SrZr0.75Sn0.25O3/KNbO3 on Ba0.5Pb0.5Sn0.5Ti0.5O3(001) by an ML model of a dielectric-dependent hybrid with spin–orbit coupling (remark: this method failed a lab check) -> electron barrier from the first layer into the second -2.9 eV
BaSn₀.₅Ti₀.₅O₃–SrSnO₃ heterointerface (substrate: KNbO₃(001)) by an ML model of a dielectric-dependent hybrid with spin–orbit coupling (remark: this method failed a lab check) -> electron barrier from the first layer into the second -0.9 eV
BaTiO3/LaScO3 on Y0.5Bi0.5LuO3(001) by an ML model of a dielectric-dependent hybrid with spin–orbit coupling (remark: this method failed a lab check) -> electron barrier from the first layer into the second 2.7 eV
Sr₀.₅Ca₀.₅HfO₃–Ba₀.₅Ca₀.₅TiO₃ heterointerface (substrate: AgNbO₃(001)) by an ML model of a dielectric-dependent hybrid with spin–orbit coupling (remark: this method failed a lab check) -> electron barrier from the first layer into the second -2.4 eV
NaNb0.25Sb0.75O3/LaGaO3 on CaZr0.5Ge0.5O3(001) by an ML model of a dielectric-dependent hybrid with spin–orbit coupling (remark: this method failed a lab check) -> electron barrier from the first layer into the second 2.1 eV
LaScO₃–K₀.₅Ag₀.₅Ta₀.₇₅Nb₀.₂₅O₃ heterointerface (substrate: SrTiO₃(001)) by an ML model of a dielectric-dependent hybrid with spin–orbit coupling (remark: this method failed a lab check) -> electron barrier from the first layer into the second -2.8 eV
β-Al₀.₂₅In₀.₅Ga₁.₂₅O₃–β-Al₀.₇₅In₀.₅Ga₀.₇₅O₃ heterointerface (substrate: β-Al₀.₇₅Ga₁.₂₅O₃(2̄01)) by an ML model of a dielectric-dependent hybrid with spin–orbit coupling (remark: this method failed a lab check) -> electron barrier from the first layer into the second 0.2 eV
PbTiO₃–LaAlO₃ heterointerface (substrate: Ca₀.₅Pb₀.₅HfO₃(001)) by an ML model of a dielectric-dependent hybrid with spin–orbit coupling (remark: this method failed a lab check) -> electron barrier from the first layer into the second 1.8 eV
β-In₀.₅Ga₁.₅O₃–β-Al₀.₅In₀.₅GaO₃ heterointerface (substrate: β-Al₀.₅Ga₁.₅O₃(010)) by an ML model of a dielectric-dependent hybrid with spin–orbit coupling (remark: this method failed a lab check) -> electron barrier from the first layer into the second 0.4 eV
β-Al0.75In0.25GaO3/β-Al1.25Ga0.75O3 on β-Al1.25Ga0.75O3(001) by an ML model of a dielectric-dependent hybrid with spin–orbit coupling (remark: this method failed a lab check) -> electron barrier from the first layer into the second 0.8 eV
BaHf₀.₇₅Ti₀.₂₅O₃–SrZrO₃ heterointerface (substrate: BaTiO₃(001)) by an ML model of a dielectric-dependent hybrid with spin–orbit coupling (remark: this method failed a lab check) -> electron barrier from the first layer into the second 1.1 eV
La₀.₅Bi₀.₅ScO₃–Ba₀.₅Pb₀.₅ZrO₃ heterointerface (substrate: Ba₀.₅Pb₀.₅SnO₃(001)) by an ML model of a dielectric-dependent hybrid with spin–orbit coupling (remark: this method failed a lab check) -> electron barrier from the first layer into the second 0.3 eV
β-Al₀.₇₅Ga₁.₂₅O₃–β-Al₁.₅In₀.₂₅Ga₀.₂₅O₃ heterointerface (substrate: β-Al₀.₂₅Ga₁.₇₅O₃(010)) by an ML model of a dielectric-dependent hybrid with spin–orbit coupling (remark: this method failed a lab check) -> electron barrier from the first layer into the second 0.2 eV
PbSnO₃–Sr₀.₅Ca₀.₅TiO₃ heterointerface (substrate: BaSnO₃(001)) by an ML model of a dielectric-dependent hybrid with spin–orbit coupling (remark: this method failed a lab check) -> electron barrier from the first layer into the second 0.0 eV
LaAl₀.₂₅Y₀.₇₅O₃–BaTiO₃ heterointerface (substrate: GdScO₃(001)) by an ML model of a dielectric-dependent hybrid with spin–orbit coupling (remark: this method failed a lab check) -> electron barrier from the first layer into the second -3.3 eV
AgNbO₃–KTaO₃ heterointerface (substrate: PbSnO₃(001)) by an ML model of a dielectric-dependent hybrid with spin–orbit coupling (remark: this method failed a lab check) -> electron barrier from the first layer into the second 0.6 eV
NaSbO₃–CaSnO₃ heterointerface (substrate: Ba₀.₅Pb₀.₅Sn₀.₅Ti₀.₅O₃(001)) by an ML model of a dielectric-dependent hybrid with spin–orbit coupling (remark: this method failed a lab check) -> electron barrier from the first layer into the second 1.7 eV
Sr₀.₅Pb₀.₅SnO₃–SrHfO₃ heterointerface (substrate: NaNbO₃(001)) by an ML model of a dielectric-dependent hybrid with spin–orbit coupling (remark: this method failed a lab check) -> electron barrier from the first layer into the second 1.9 eV
LaScO₃–La₀.₅Bi₀.₅Al₀.₂₅Sc₀.₇₅O₃ heterointerface (substrate: KTaO₃(001)) by an ML model of a dielectric-dependent hybrid with spin–orbit coupling (remark: this method failed a lab check) -> electron barrier from the first layer into the second -1.6 eV
Ba₀.₅Sr₀.₅Ti₀.₅Ge₀.₅O₃–SrSnO₃ heterointerface (substrate: NdScO₃(001)) by an ML model of a dielectric-dependent hybrid with spin–orbit coupling (remark: this method failed a lab check) -> electron barrier from the first layer into the second -0.7 eV
Sr₀.₅Pb₀.₅ZrO₃–La₀.₅Y₀.₅ScO₃ heterointerface (substrate: BiLuO₃(001)) by an ML model of a dielectric-dependent hybrid with spin–orbit coupling (remark: this method failed a lab check) -> electron barrier from the first layer into the second 1.0 eV
β-Al0.25In0.25Ga1.5O3/β-AlGaO3 on β-Al0.5In0.5GaO3(−201) by an ML model of a dielectric-dependent hybrid with spin–orbit coupling (remark: this method failed a lab check) -> electron barrier from the first layer into the second 0.6 eV
β-Al₀.₂₅In₀.₅Ga₁.₂₅O₃–β-Al₁.₅In₀.₅O₃ heterointerface (substrate: β-AlIn₀.₂₅Ga₀.₇₅O₃(001)) by an ML model of a dielectric-dependent hybrid with spin–orbit coupling (remark: this method failed a lab check) -> electron barrier from the first layer into the second 1.0 eV
NaSbO₃–LaScO₃ heterointerface (substrate: PrScO₃(001)) by an ML model of a dielectric-dependent hybrid with spin–orbit coupling (remark: this method failed a lab check) -> electron barrier from the first layer into the second 3.9 eV